Neural-network predictions for materials that may not exist (not first-principles results).

amorphous Si70In14As10W6 oxide by ML-r2SCAN+rVV10 (remark: a learned potential made the glass) → mass density 3.18 g/cm³
rhombohedral Sc₄Fe₂SiSn (space group R3̄m) by ML-r²SCAN → bulk elastic modulus 86 GPa